Surrogate-model predictions

* Li(110)–GeO2(101) (rutile structure) interface: surrogate r²SCAN+rVV10 (remark: this method failed a lab check: a work of adhesion's change between two substrates) work of separation 3.55 J/m²
* tetragonal BaTe3(100)/orthorhombic BaSi2O5(100) interface: surrogate r²SCAN+rVV10 work of separation 0.43 J/m²
* cubic Ag(100)/orthorhombic ZrGe(001) interface: surrogate r²SCAN+rVV10 work of separation 1.82 J/m²
* CuAu(101)–Mo-terminated MoB2(0001) (rhombohedral MoB2 structure) interface: surrogate r²SCAN+rVV10 (remark: this method has passed no lab check, and failed one on pairs that react) work of separation 3.72 J/m²
* Pt(111)–MoN(10−11) (δ-MoN structure) interface: surrogate r²SCAN+rVV10 (remark: this method has passed no lab check, and failed one on pairs that react) work of separation 3.68 J/m²
* monoclinic TaAs2(20-1)/cubic PtAl(100) interface: surrogate r²SCAN+rVV10 work of separation 1.97 J/m²
* Fm-3m Cu(100) on P-421m BaSe3(001): surrogate r²SCAN+rVV10 (remark: this method failed a lab check: work of separation) work of separation 2.06 J/m²
* hexagonal Sc2O2S(0001)/hexagonal Ca5P3O12F(0001) interface: surrogate r²SCAN+rVV10 work of separation 0.71 J/m²
* cubic LuRh2(110)/tetragonal CuGaS2(110) interface: surrogate r²SCAN+rVV10 (remark: this method failed a lab check: work of separation) work of separation 2.08 J/m²
* cubic V(100)/tetragonal La2BiO2(101) interface: surrogate r²SCAN+rVV10 work of separation 2.23 J/m²
* monoclinic CuAl(11-2)/tetragonal ZnSnSb2(110) interface: surrogate r²SCAN+rVV10 (remark: this method failed a lab check: work of separation) work of separation 1.55 J/m²
* cubic HoHg(110)/cubic Al(111) interface: surrogate r²SCAN+rVV10 work of separation 1.98 J/m²